| Crystal | Symmetry | Method | Remark | Result |
|---|---|---|---|---|
| melt-quenched amorphous titanium tantalum oxide (Ti₀.₆₈Ta₀.₃₂O₂.₁₆) | - | ML-r2SCAN+rVV10 | a learned potential made the glass | formation energy -3.2 eV/atom |
| PaZr | P4/mmm | ML-r2SCAN+rVV10 | - | bulk modulus 96 GPa |